Estimates from a network trained on simulations for materials that may not exist (not calculations).

Compound	Symmetry	Method	Remark	Top optical phonon [cm⁻¹]
AgV4K2S7	Fddd, no. 70	ML-r2SCANh	without LO-TO splitting	413